Compound & Space group & Case & Theory & Remark & Result \\
\hline
Y3Th2Sn3 & P63/mcm & (0001) surface & ML-r2SCAN & - & work function 2.93 eV \\
Hf$_{18}$Sc$_{12}$Si$_{10}$Ru$_5$ & No. 189 & - & ML-r2SCAN & - & estimated energy gap 0.00 eV \\
GaMo3N5 & P21/m & - & ML-r2SCAN+rVV10 & - & K$_0$ 211 GPa \\
orthorhombic MgB$_7$(001) on tetragonal SnO$_2$(100) & - & - & ML-r2SCAN+rVV10 & this method failed a lab check & work of interfacial separation 3.20 J/m² \\
GaP(100)/PtSn$_4$ interface & - & - & ML-r2SCAN & - & interface energy per unit area 0.80 J/m² \\
Pnma TiSi(001) on Fm-3m CrN(100) & - & - & ML-r2SCAN+rVV10 & this method failed a lab check & work of interfacial separation 2.19 J/m² \\
K$_3$Se$_{14}$ & No. 14 & - & ML-HSE06 & - & electronic contribution to the dielectric constant 6.17 \\
Y2O2(O2) & P3121 & - & ML-HSE06 & - & electronic contribution to the dielectric constant 3.58 \\
Ba$_5$Ca$_2$In$_5$Pt$_3$ & No. 176 & - & ML-r2SCAN & - & Drude plasma frequency 2.08 eV \\
Sc$_{12}$Ti$_6$In & No. 204 & (301) facet & ML-r2SCAN & - & work function 3.48 eV \\
KAgZrSeS$_2$ & No. 11 & (100) facet & ML-r2SCAN+rVV10 & - & ionisation energy 2.62 eV \\
CdTe (cadmium(II) telluride) & No. 186 & Li substitutional on Cd, Δμ at the growth limit of lowest defect ΔH$_f$ & ML-r2SCAN+rVV10 with HSE06 band edges & further charges may be stable & E$_{form}$ (E$_F$ at midgap) 0.16 eV \\
Ta$_2$O$_5$(110) with a Rh(111) overlayer & - & - & ML-r2SCAN+rVV10 with HSE06 band edges & - & n-SBH 2.14 eV \\
Y$_2$Fe$_2$Al & No. 71 & (001) facet & ML-r2SCAN & - & work function 2.40 eV \\
interface of GaAsP (P fraction 0.125) with In$_{0.5}$Al$_{0.5}$As$_{0.0625}$P$_{0.9375}$ on a (001) GaAs substrate & - & - & ML-HSE06+SOC & this method failed a lab check & valence band step from In$_{0.5}$Al$_{0.5}$As$_{0.0625}$P$_{0.9375}$ to GaAs$_{0.875}$P$_{0.125}$ 0.67 eV \\
Ga3Ir2Ni4 & C2/m & - & ML-r2SCAN & - & shear modulus G 75 GPa \\
solid solution of oxygen in silver at a temperature of 700 K & - & - & ML-r2SCAN & - & Gibbs free energy of grain boundary segregation -0.34 eV \\
glassy Te$_{91}$Sn$_9$ & - & - & ML-r2SCAN+D3 & a learned potential made the glass & estimated electronic gap not counting tail states 0.85 eV \\
Cs$_2$ZnAsH & No. 11 & - & ML-r2SCAN+rVV10 & - & average electron effective mass 0.49 m0 \\
glassy Si$_{0.74}$La$_{0.26}$O$_{0.27}$N$_{1.07}$ & - & - & ML-r2SCAN with HSE06's shift & a learned potential made the glass; this method failed a lab check & estimated optical band gap E$_g$ from the Tauc plot 4.07 eV \\
HfO$_2$/NbRu interface & - & - & ML-r2SCAN & a learned potential made the glass; this method failed a lab check & EWF 3.93 eV \\
4H-SiC(000$\bar{1}$)/Hf$_2$Cu interface & - & - & ML-r2SCAN with HSE06 band edges & this method failed a lab check & n-SBH 1.00 eV \\
La$_{0.6}$Si$_{0.4}$O$_{1.7}$–3C-SiC interface & - & - & ML-r2SCAN with hybrid band edges & a learned potential made the glass; this method failed a lab check & electron injection barrier 3.37 eV \\
TaV15Si8O56 & R3 & - & ML-r2SCAN & - & estimated energy gap 2.72 eV \\